Output of a DFT surrogate for real and hypothetical materials:

## SrHCl(001) [P4/nmm]/SiO<sub>2</sub>(10-10) [P3<sub>2</sub>21] junction
ML-r²SCAN+rVV10 with HSE06 band edges results
valence offset (film less substrate): 2.4 eV

## BaTiO<sub>3</sub>(110) [P4mm]/LuNiSb(110) [F-43m] junction
ML-r²SCAN+rVV10 with HSE06 band edges results
valence offset (film less substrate): -3.4 eV

## BaTiF<sub>6</sub>(01-12) [R-3m]/BaZnF<sub>4</sub>(010) [Cmc2<sub>1</sub>] junction
ML-r²SCAN+rVV10 with HSE06 band edges results
valence offset (film less substrate): -0.8 eV

## NaErS<sub>2</sub>(10-14) [R-3m]/TmOI(001) [P4/nmm] junction
ML-r²SCAN+rVV10 with HSE06 band edges results
remark: 4f levels left out
valence offset (film less substrate): 1.1 eV

## F-43m CdTe(110) on F-43m YPdSb(110), fit 2
ML-r²SCAN+rVV10 with HSE06 band edges results
valence offset (film less substrate): -1.4 eV

## CdSe(110) [F-43m]/AlGaN<sub>2</sub>(100) [Pmc2<sub>1</sub>] [wurtzite (11-20)] junction
ML-r²SCAN+rVV10 with HSE06 band edges results
valence offset (film less substrate): 0.9 eV

## P212121 Ag2SiO3(010) on Pbca ZnAs(010)
ML-r²SCAN+rVV10 with HSE06 band edges results
valence offset (film less substrate): -1.3 eV

## LiF(100) [Fm-3m]/GeTe(11-20) [R3m] junction
ML-r²SCAN+rVV10 with HSE06 band edges results
valence offset (film less substrate): -4.8 eV

## B(11-20) [R-3m]/AgScSe<sub>2</sub>(10-10) [P-3m1] junction
ML-r²SCAN+rVV10 with HSE06 band edges results
valence offset (film less substrate): 0.7 eV

## R-3 ZnGeO3(0001) on Fm-3m PbSe(110), fit 3
ML-r²SCAN+rVV10 with HSE06 band edges results
valence offset (film less substrate): -2.9 eV

## AgCuS(010) [Cmcm]/PtP<sub>2</sub>(100) [Pa-3] junction
ML-r²SCAN+rVV10 with HSE06 band edges results
valence offset (film less substrate): 0.3 eV

## Pnma CaSnO3(010) on Fm-3m CaF2(110)
ML-r²SCAN+rVV10 with HSE06 band edges results
valence offset (film less substrate): 2.6 eV

## NaCl(100) [Fm-3m]/LaAlO<sub>3</sub>(10-14) [R-3c] junction
ML-r²SCAN+rVV10 with HSE06 band edges results
valence offset (film less substrate): -0.7 eV

## BaSe(100) [Fm-3m]/AgScO<sub>2</sub>(01-12) [R-3m] junction
ML-r²SCAN+rVV10 with HSE06 band edges results
valence offset (film less substrate): 0.8 eV

## Pmn21 Te2SO7(010) on P42/mnm TiO2(100)
ML-r²SCAN+rVV10 with HSE06 band edges results
valence offset (film less substrate): -1.9 eV

## Lu<sub>2</sub>Si<sub>2</sub>O<sub>7</sub>(010) [C2/m]/Ba<sub>2</sub>TiO<sub>4</sub>(001) [P2<sub>1</sub>/c] junction, coincidence cell 2
ML-r²SCAN+rVV10 with HSE06 band edges results
valence offset (film less substrate): -0.2 eV

## Cu<sub>2</sub>CdSnTe<sub>4</sub>(001) [I-42m]/Ag<sub>2</sub>SiS<sub>3</sub>(001) [P2<sub>1</sub>/c] junction
ML-r²SCAN+rVV10 with HSE06 band edges results
valence offset (film less substrate): 1.1 eV

## P4bm Ba2TiSi2O8(100) on R-3m Ba2PCl(01-12)
ML-r²SCAN+rVV10 with HSE06 band edges results
valence offset (film less substrate): -4.2 eV

## I4/mmm Ba2ZnN2(110) on P4/nmm PbBrF(001), fit 2
ML-r²SCAN+rVV10 with HSE06 band edges results
valence offset (film less substrate): 3.1 eV

## BaO(100) [Fm-3m]/BN(0001) [P6<sub>3</sub>/mmc] junction
ML-r²SCAN+rVV10 with HSE06 band edges results
valence offset (film less substrate): 2.7 eV

## Ba<sub>2</sub>ZnN<sub>2</sub>(110) [I4/mmm]/LaAlO<sub>3</sub>(110) [Pm-3m] junction
ML-r²SCAN+rVV10 with HSE06 band edges results
valence offset (film less substrate): 2.8 eV

## P3m1 CuScS2(11-20) on Imma MgB7(010)
ML-r²SCAN+rVV10 with HSE06 band edges results
valence offset (film less substrate): -0.1 eV

## MoO<sub>3</sub>(100) [Pnma]/Ca<sub>2</sub>Al<sub>2</sub>O<sub>5</sub>(010) [Ima2] junction
ML-r²SCAN+rVV10 with HSE06 band edges results
valence offset (film less substrate): -2.1 eV

## HoNiSb(110) [F-43m]/FeS<sub>2</sub>(100) [Pa-3] junction
ML-r²SCAN+rVV10 with HSE06 band edges results
remark: 4f levels left out
valence offset (film less substrate): 1.6 eV